ML estimates for materials that may not exist (not simulated directly).

the Sc-Cu-Ni-Pd compound Sc4Cu2NiPd (R-3m, no. 166) was studied in ML-r2SCAN meta-GGA, where its interband part of Im ε(ω) at a photon energy of 1 eV equals 10.9.
the U-Co-Cu compound UCo4Cu (F-43m, no. 216) was studied in ML-r2SCAN meta-GGA, where its interband part of Im ε(ω) at a photon energy of 1 eV equals 55.1.
the Ni-Cu-Zn compound NiCu4Zn5 (P4/mmm, no. 123) was studied in ML-r2SCAN meta-GGA, where its interband part of Im ε(ω) at a photon energy of 1 eV equals 11.4.
Mg4Al7Cr3InO9 (R-3m, no. 166) was studied in ML-r2SCAN meta-GGA, where its interband part of Im ε(ω) at a photon energy of 1 eV equals 5.7.
Within ML-r2SCAN meta-GGA, NbPdAuZn (P4mm) is found to have an interband part of Im ε(ω) at a photon energy of 1 eV of 41.7.
Within ML-r2SCAN meta-GGA, the Pd-Au-Zn compound PdAuZn (Pm, no. 6) is found to have an interband part of Im ε(ω) at a photon energy of 1 eV of 25.4.
La3Pt2In2 (R-3m) was studied in ML-r2SCAN meta-GGA, where its interband part of Im ε(ω) at a photon energy of 1 eV equals 36.0.
Y3Mg7Al20Fe7Ag5Rh28 (P4/mmm, no. 123) was studied in ML-r2SCAN meta-GGA, where its interband part of Im ε(ω) at a photon energy of 1 eV equals 37.9.
Within ML-r2SCAN meta-GGA, the zirconium zinc nitride Zr2ZnN (Cmcm, no. 63) is found to have an interband part of Im ε(ω) at a photon energy of 1 eV of 31.5.
Within ML-r2SCAN meta-GGA, Mn5In5Ir2Pt5Rh3 (I-4m2, no. 119) is found to have an interband part of Im ε(ω) at a photon energy of 1 eV of 33.3.
Within ML-r2SCAN meta-GGA, the praseodymium nickel silicide PrNiSi (I4_1md, no. 109) is found to have an interband part of Im ε(ω) at a photon energy of 1 eV of 35.6.
Within ML-r2SCAN+rVV10, La2CuBi4 (P-4m2) is found to have an interband part of Im ε(ω) at a photon energy of 1 eV of 14.8.
SrAl2Sn6 (Cmmm) was studied in ML-r2SCAN meta-GGA, where its interband part of Im ε(ω) at a photon energy of 1 eV equals 62.
Within ML-r2SCAN meta-GGA, Fe2Pd3In2 (R-3m) is found to have an interband part of Im ε(ω) at a photon energy of 1 eV of 26.2.
Within ML-r2SCAN meta-GGA, the Ta-Cu-Au compound TaCu2Au3 (I4, no. 79) is found to have an interband part of Im ε(ω) at a photon energy of 1 eV of 38.1.
Within ML-r2SCAN meta-GGA, the La-Y-Sc-Pd compound LaYScPd (Amm2, no. 38) is found to have an interband part of Im ε(ω) at a photon energy of 1 eV of 39.5.